Machine-learning estimates, not calculations

ML-HSE06 run on monoclinic HfO2 in P21/c, interstitial Cr beside the Hf vacancy (remark: shallow levels aren't counted) finished: (+3/+2) level measured from the valence band maximum = 0.41 eV
estimated HSE06 run on 4H-SiC, N at a Si site next to substitutional Sc on the C sublattice finished: neutral-state association energy = 3.38 eV
surrogate HSE06 run on α-quartz SiO2, Te substituting for O paired with a missing Si atom (remark: shallow levels aren't counted) finished: +1/0 charge-state transition energy above the VBM = 2.65 eV
estimated r2SCAN run on β-Ga2O3, interstitially diffusing Se carrying total charge +6 finished: migration barrier = 2.03 eV
surrogate HSE06 run on silicon, interstitial Cu next to a Si_i interstitial finished: stabilization energy of the pair in Cu_i(+1) + Si_i(+1) → Cu_i–Si_i(+2) = 0.35 eV
ML-HSE06 run on monoclinic ZrO2, P at a site normally held by O directly beside Cl at an interstitial site (remark: shallow levels aren't counted) finished: -1/-2 level relative to the VBM = 3.93 eV
ML-HSE06 run on GeO2 in P3121, C_int with charge +2, α-quartz finished: energy barrier for diffusion (excluding formation) = 1.26 eV
ML-estimated HSE06 run on wurtzite AlN, nearest-neighbour pair of a single C atom replacing N and As substituting for N finished: binding energy associated with As_N(0) + C_N(-1) → As_N–C_N(-1) = 0.11 eV
ML-estimated HSE06 run on bixbyite Sc2O3, C on O's site next to interstitial Co (remark: shallow levels aren't counted) finished: ε(+2/+1) − E_V = 2.63 eV
estimated r2SCAN run on Al2O3 in R-3c, Cd interstitial [+2], corundum finished: kinetic barrier to long-range diffusion = 2.16 eV
ML-predicted HSE06 run on wurtzite GaN, C on Ga's site next to interstitial O finished: binding energy at E_F = the conduction band's bottom = 2.44 eV
ML-estimated HSE06 run on rutile SnO2, In on Sn's site next to interstitial Fe finished: binding energy evaluated at the conduction band's bottom = 0.58 eV
estimated HSE06 run on zinc-blende GaAs, Mg_Ga substitution paired with an extra, interstitial Cu atom finished: binding energy of the 0 complex = 0.5 eV
ML-estimated HSE06 run on B4 ZnO, La_Zn-Nb_Zn complex finished: energy lowering upon pairing, La_Zn(+1) + Nb_Zn(+2) → La_Zn–Nb_Zn(+3) = -0.74 eV
ML-predicted HSE06 run on diamond-cubic Ge in Fd-3m, Hf_Ge substitutional defect next to Ga occupying one Ge site finished: binding energy of the neutral pair = -0.02 eV
ML-estimated r2SCAN run on Si3N4, interstitially diffusing Sr [+2], β-phase finished: rate-limiting migration barrier = 0.16 eV